Output of a DFT surrogate for materials that may not exist (not calculations):

Compound  Space group  Theory  Remark  Result
amorphous Si67Ta33 oxynitride with 11% N  -  ML-HSE06 hybrid DFT  a learned potential made the glass  predicted gap with tail states 3.95 eV
CaBaRh5  P4/mmm  ML-r2SCAN meta-GGA  -  plasma frequency 4.24 eV
Mo12RuIn3  C2221  ML-r2SCAN meta-GGA  -  plasma frequency 3.05 eV
Fd-3m Mg2GeO4(111) on P63/mmc V2AlC(10-10)  -  ML-r2SCAN+rVV10  this method failed a lab check  work of separation 2.40 J/m²
NaBa3CaAlSe4  I-4  ML-r2SCAN meta-GGA  -  energy of formation -1.77 eV/atom
La2Ti3O9  Cm  ML-r2SCANh  -  predicted band gap 3.50 eV
Ti2GaN(0001) (P63/mmc) on top of ScPO4(100) (I41/amd)  -  ML-r2SCAN+rVV10  this method failed a lab check  work of separation 1.83 J/m²
YICl2  C2/m  ML-r2SCAN+rVV10  -  hole mass 1.80 m_e